These calculated values have been blurred a little, so none is exact

crystal  space group  case  theory  remark  transition level above valence band (+1/0) [eV]
monoclinic HfO2  No. 14  (Mg_Hf + Mg_Hf) complex  approximate HSE06  the host may rearrange around Mg_Hf–Mg_Hf(+1); a lower state of Mg_Hf–Mg_Hf(+1) may be missing; the host may rearrange around Mg_Hf–Mg_Hf(0)  0.41